Approximate values from a learned model for known or invented materials:

| Crystal | Space group | System | Functional | Remark | Result |
|---|---|---|---|---|---|
| Ti5Ge2Sb | I4/mcm | (100) surface | ML-r2SCAN meta-GGA | - | E$_{ads}$ of NH$_{3}$ (r2SCAN) -1.48 eV |
| BaSn2VF8 | P-1 | - | ML-r2SCAN+U | - | electron effective mass m* 0.79 m0 |
| Na2 P2 Si1 | No. 72 | - | ML-HSEsol | without LO-TO splitting | highest-frequency Γ mode without LO–TO splitting 523 cm-1 |
| C$_{11}$H$_{17}$O$_{5}$S$_{2}$ | No. 2 | - | ML-HSE06 hybrid DFT | - | estimated band gap E$_{g}$ 4.46 eV |
| V2PbO4 | I41/amd | (001) surface | ML-r2SCAN+U+rVV10 | - | γ$_{surf}$ 0.70 J/m2 |
| Br1 O1 Pr1 | No. 129 | interstitial hydrogen (H$_{i}$), under the most favorable growth conditions for the defect | ML-r2SCAN+rVV10 with HSE06 band edges | further charges may be stable | E$_{form}$ (E$_{F}$ at midgap) 1.55 eV |
| (001) As4 O1 Pb1 S6 surface | No. 25 | - | ML-r2SCAN+rVV10 | - | valence band maximum below the vacuum level 5.72 eV |
| orthorhombic Ca$_{2}$Al$_{2}$O$_{5}$(010) on a cubic TiNiSn(110) substrate | - | - | ML-r2SCAN+rVV10 | this method failed a lab check | interface separation energy 2.22 J/m2 |
| Rb2 Se2 | No. 189 | bromine atom occupying a selenium lattice site (BrSe) | ML-r2SCAN+rVV10 with HSE06 band edges | further charges may be stable | E(0/+) - E$_{VBM}$ 0.53 eV |
| Si/Zn$_{0.5}$Cd$_{0.5}$S$_{0.9375}$Se$_{0.0625}$ (substrate: InP(001)) | - | - | ML-HSE06 + SOC | this method failed a lab check | CBO (Zn$_{0.5}$Cd$_{0.5}$S$_{0.9375}$Se$_{0.0625}$ − Si) 0.34 eV |
| bilayer CrCuP2Se6 | - | - | ML-r2SCAN+rVV10 | this method failed a lab check | separation work 0.274 J/m2 |
| tetragonal CuInS$_{2}$(103) on an orthorhombic SnWO$_{4}$(010) substrate | - | - | ML-r2SCAN+rVV10 | this method failed a lab check | interface separation energy 0.61 J/m2 |
| amorphous Mo42Al28Y23Zr7 oxynitride with 42% N | - | - | ML-r2SCAN+rVV10 | a learned potential made the glass | ΔE$_{form}$ -2.31 eV atom⁻¹ |
| amorphous Mg–Zr–Si–O (20 at.% Mg, 17.2 at.% Zr, 2.8 at.% Si and 60 at.% O) | - | - | ML-r2SCAN+rVV10 | a learned potential made the glass | ΔE$_{form}$ -3.31 eV atom⁻¹ |
| S6 Se3 Sn4 | No. 156 | - | ML-HSE06 hybrid DFT | - | ε$_{∞}$ 7.34 |
| SrGeO$_{3}$/PbHf$_{0.5}$Ge$_{0.5}$O$_{3}$ (substrate: LSAT(001)) | - | - | an ML model of a dielectric-dependent hybrid + SOC | this method failed a lab check | VBO (SrGeO$_{3}$ − PbHf$_{0.5}$Ge$_{0.5}$O$_{3}$) -0.88 eV |